Learned estimates of DFT results for materials that may not exist:

* orthorhombic Ti9Se2(010)/tetragonal Ba4Sb2O(001): ML-r2SCAN+rVV10 with HSE06 band edges (remark: this method failed a lab check) n-type SBH 0.09 eV
* hexagonal TaGe2(0001)/tetragonal SnO2(110), fit 2: ML-r2SCAN+rVV10 with HSE06 band edges (remark: this method failed a lab check) n-type SBH -0.24 eV
* hexagonal Tm(0001)/hexagonal InGaO3(0001): ML-r2SCAN+rVV10 with HSE06 band edges (remark: this method failed a lab check; 4f levels left out) n-type SBH -0.41 eV
* trigonal Sb2Te(0001)/cubic Ca2Nb2O7(110): ML-r2SCAN+rVV10 with HSE06 band edges (remark: this method failed a lab check) n-type SBH 1.19 eV
* cubic MgAg(100)/tetragonal CuPN2(110): ML-r2SCAN+rVV10 with HSE06 band edges (remark: this method failed a lab check) n-type SBH 2.02 eV
* cubic Nb(100)/cubic ZnGa2O4(110): ML-r2SCAN+rVV10 with HSE06 band edges (remark: this method failed a lab check) n-type SBH 0.57 eV
* orthorhombic W2C(010)/orthorhombic Bi2TeO5(100): ML-r2SCAN+rVV10 with HSE06 band edges (remark: this method failed a lab check) n-type SBH 1.22 eV
* cubic Pd(110)/cubic YPtSb(110): ML-r2SCAN+rVV10 with HSE06 band edges (remark: this method failed a lab check) n-type SBH 0.74 eV
* C2/m NbSb2(001) on F-43m SiC(110): ML-r2SCAN+rVV10 with HSE06 band edges (remark: this method failed a lab check) n-type SBH 0.62 eV
* R-3m PtCoO2(01-12) on Cmcm BaPdS2(110): ML-r2SCAN+rVV10 with HSE06 band edges (remark: this method failed a lab check) n-type SBH 0.40 eV
* cubic ScAl3(110)/cubic MgSe(100): ML-r2SCAN+rVV10 with HSE06 band edges (remark: this method failed a lab check) n-type SBH 0.37 eV
* cubic CoSi2(111)/hexagonal InN(10-10): ML-r2SCAN+rVV10 with HSE06 band edges (remark: this method failed a lab check) n-type SBH -0.76 eV